Estimates, from a fitted model

Columns: ML-estimated forbidden gap [eV]; ML-estimated ε_0; ML-estimated melting point T_m [K]; ML-estimated modulus of compression [GPa]; ML-estimated formation enthalpy [eV/atom]
Tb0.5Eu0.5VO4 is 3.07 11.3 1909 124 -3.1
Sc(NO3)3 is 4.71 5.4 567 16.1 -0.9
CePS3 is 2.31 12.3 1421 47.7 -1.4
P63/mmc Ca3(LaO3)As is 2.06 18.1 2197 77 -2.9
K5Mo5H3O14 is 2.15 11.3 1157 81 -1.9
Cs0.94Rb0.06NiCuF5 is 3.43 5.7 1068 31.3 -2.3
Cu3NbS3.27Se0.73 is 2.43 6.4 1385 44.6 -0.69
GaBi0.1As0.9 is 0.82 14.8 1236 73 -0.36